AcRhIrGe2 [No. 119] by ML-DFT (r2SCAN) => bulk modulus 115 GPa
Pnnm CuSe2(010)/Pm-3m Rb3AuO(110) contact by ML-r2SCAN+rVV10 with HSE06 band edges (remark: this method failed a lab check) => electron barrier 0.76 eV
Li2Sr2NpS5 [C2/m] by ML-r2SCAN+rVV10 => hole mass 3.8 m_e
Pm-3m TiIr3(110)/I4/mmm Ba2SnO4(001) contact by ML-r2SCAN+rVV10 with HSE06 band edges (remark: this method failed a lab check) => electron barrier 0.73 eV
SnMo4Re2S8 [No. 26] by ML-HSE06, on the structure from r2SCAN+rVV10 => electronic permittivity in HSE06 13.7
Ra3Sc2S6 [No. 62] by ML-hybrid DFT (HSE06) => predicted band gap 2.71 eV
rubidium tetrafluoroaluminate [No. 11] by ML-DFT (r2SCAN) => mean electron mass 0.54 electron masses
Hf4SbO6(AsO4)3 [No. 8] by ML-hybrid DFT (HSE06) => predicted band gap 5.12 eV
ScPd2Ga/c-BN(001) contact by ML-r2SCAN with HSE06 band edges (remark: this method failed a lab check) => electron barrier 3.11 eV
amorphous B59Ge41 oxide by ML-DFT (r2SCAN) (remark: a learned potential made the glass) => static dielectric constant 4.39
Mn6Al9Si [No. 123], (101) surface plane by ML-r2SCAN+rVV10 => work function 4.36 eV
ThSn2B3C2O12 [No. 2] by ML-DFT (r2SCAN) => static permittivity 12.1
CaAgScS3 [No. 11], copper-on-scandium substitution (Cu_Sc) by ML-DD-RSH-CAM (remark: further charges may be stable) => transition level above valence band (0/-1) 0.05 eV
Cs2AcU3O12 [No. 166] by ML-hybrid DFT (HSE06) => predicted band gap 3.25 eV
YRu2B2 [No. 70], (011) surface plane by ML-DFT (r2SCAN) => surface energy 2.18 J/m²
Ni3H2F4 [No. 25] by ML-r2SCAN+rVV10 => mean electron mass 5.5 electron masses
AgYZrSe4 [No. 74] by ML-r2SCAN and r2SCAN+rVV10 => static permittivity 23.9
BiSi2S4 [No. 126], sulfur vacancy (V_S), in the growth regime where the defect forms most readily by ML-r2SCAN with HSE06 band edges (remark: further charges may be stable) => formation energy with Fermi level in mid gap 1.75 eV
SmAsO4 [I41/amd] by ML-DFT (r2SCAN) => static permittivity 9.3
Ca4CoRe2O12 [No. 166] by ML-r2SCAN+U => predicted band gap 1.34 eV
Hf6Sc4Hg5Bi5 [No. 129] by ML-DFT (r2SCAN) => resistivity at 300 K 51 μΩ cm
Ag2GaAlO4 [No. 7] by ML-DFT (r2SCAN) => electronic permittivity 4.12
hafnium [No. 194], isolated Si impurity by ML-DFT (r2SCAN) => heat of solution from its element -0.59 eV
amorphous Ag60P25Ge15 oxide by ML-r2SCAN+rVV10 (remark: a learned potential made the glass) => Young's modulus 54 GPa